Estimates from a network trained on simulations for possibly hypothetical materials (not simulated directly):

| crystal | symmetry | case | method | remark | result |
|---|---|---|---|---|---|
| 1L BiOBr contacted by NiSi2 (111) | - | - | ML-r²SCAN+rVV10 with HSE06 band edges | this method failed a lab check | electron barrier -0.22 eV |
| amorphous La40Al35Si25 oxide | - | - | ML-DFT (r2SCAN) | a learned potential made the glass | formation energy -3.35 eV/atom |
| amorphous zinc barium yttrium oxide (Zn0.52Ba0.37Y0.11O1.055) | - | - | ML-r²SCAN+rVV10 | a learned potential made the glass | density 5.50 g/cm³ |
| ZnMgKTe6 | Cc, no. 9 | at a temperature of 300 K | ML-r²SCAN+rVV10 | - | isotopically pure lattice thermal conductivity 0.41 W/(m K) |